Predictions of a model fitted to DFT for possibly hypothetical materials (not first-principles results)

Task: estimate the ML-r2SCAN result for Zr3NiGe3 (C2/m).
Answer: Drude plasma frequency 2.3 eV

Task: estimate the ML-r2SCAN result for Y3RhS6 (Pnnm) (remark: without LO-TO splitting).
Answer: ω_max(Γ) 386 cm⁻¹